This document contains no calculations or measurements, only machine-learned estimates of what each named method would give. Some random noise has been added.

For Cd on Mg's site next to Ge on Mg's site in MgO (Fm-3m), ML-estimated HSE06 gives the pairing energy for neutral defects (positive = bound) as 0.7 eV.
What does ML-estimated HSE06 give for the association energy (neutral pair from neutral constituents, > 0 is attractive) of the Nb_C-Cr_i associate in diamond (C)? 2.72 eV.
In the ML-estimated HSE06 description of a vacancy of Ge next to Ni on Ge's site in rutile GeO2 (P42/mnm), the complex binding energy (isolated defects minus complex) for neutral pair from neutral constituents is about 1.0 eV.
The ML-estimated HSE06 prediction for the E_bind (neutral pair from neutral constituents, energy released on pairing) of C on B's site next to interstitial Cr in cubic BAs (F-43m) is 0.5 eV.
The predicted binding energy (positive if they attract) (between neutral defects) for a defect pair of a Zn vacancy and In-site Nb in ZnGaInO₄ (P2/m, #10, long-range-ordered alloy), using ML-estimated HSE06, is 3.83 eV.
The ML-estimated HSE06 value of the binding energy Eb (isolated defects minus complex) for neutral defects for the Bi_B–Mn_i center in cubic boron arsenide (F-43m) is about 0.36 eV.
